ML-r2SCAN+U predicts that YNi2PaO6 [P21/c] (at 300 K) has a lattice thermal conductivity κ_pure of isotopically pure material of 3.6 W/m-K.
ML-HSEsol gives cadmium magnesium telluride (Cd3MgTe4) [P-43m] a low-frequency dielectric constant of 9.2.
ML-r2SCAN+rVV10 predicts that sodium lithium cobalt hydride (Na2LiCoH6) [P-1] has a bulk elastic modulus of 35.8 GPa.
ML-HSE06 gives P vacancy in ZnSnAsP [I212121] (remark: further charges may be stable) an E(+/0) - E_VBM of 0.43 eV.
ML-r2SCAN+rVV10 with HSE06 band edges predicts that Se vacancy in NaIn2PSe2 [I-4m2] (remark: further charges may be stable) has an E(0/-) - E_VBM of 1.65 eV.
ML-r2SCAN+U predicts that Mg3Ge2Nb2O12 [C2/m] has a bulk elastic modulus of 162 GPa.
ML-r2SCAN with HSE06's shift predicts that amorphous Si61B24Sr8Ge7 oxide (remark: a learned potential made the glass; this method failed a lab check) has a predicted optical band gap (Tauc) of 6.47 eV.
ML-r2SCAN+rVV10 with HSE06 band edges gives Cmcm BaZnOS(010) on Pnnm OsSb2(110) a VBM of BaZnOS relative to OsSb2 of -1.33 eV.
ML-r²SCAN predicts that Sr5Zr2TcBi2O15 [P1] has a hole eff. mass of 4.2 m₀.
ML-r²SCAN predicts that RbK2B6O10Br [Cc] has an electron effective mass of 0.56 m₀.
ML-r2SCANh gives aluminum vanadium oxide (Al2VO5) [C2/c] an ion-clamped dielectric constant of 4.32.
ML-r2SCAN with hybrid band edges gives amorphous Zr0.9Si0.1O2 on InAs (remark: a learned potential made the glass; this method failed a lab check) an electron injection barrier of 3.02 eV.